a-Hf0.6Al0.4O1.8 in contact with ML molybdenum diselenide by ML-r²SCAN with hybrid band edges (remark: a learned potential made the glass; this method failed a lab check) → conduction band offset (CBO, the insulator relative to the semiconductor) 1.95 eV
CaIn2F8 in C2/m by ML-r2SCAN meta-GGA → static dielectric constant κ 7.6